O-terminated diamond(111)–rhenium monosilicide interface | ML-r2SCAN with HSE06 band edges (remark: this method failed a lab check) | electron barrier 2.96 eV